Machine-learning estimates, not calculations

At the surrogate HSE06 level, the Nb_Ge-V_O complex in rutile GeO2 shows a neutral binding energy of 0.36 eV.

According to ML-predicted HSE06, Na occupying one Hf site with Na occupying one Hf site as its nearest neighbour in m-HfO2 has an energy released by the reaction Na_Hf(-1) + Na_Hf(-1) → Na_Hf–Na_Hf(-2) of 1.04 eV.

According to ML-HSE06, interstitial F and the Si monovacancy on neighbouring sites in α-quartz SiO2 has a fixed-charge binding energy (q = +1) of 2.89 eV.

According to ML-HSE06, the Lu_Ga-Be_i complex in wurtzite GaN has an energy gain upon Lu_Ga(0) + Be_i(+2) → Lu_Ga–Be_i(+2) of 0.36 eV.